Task: estimate the ML-r2SCAN result for Al1 Co1 Re2 (P4mm).
Answer: elastic constant (C44) 182.6 GPa

Q: What does ML-r2SCAN give for AgTlO2 (P-3m1)?
A: The density is 9.1 g/cm³.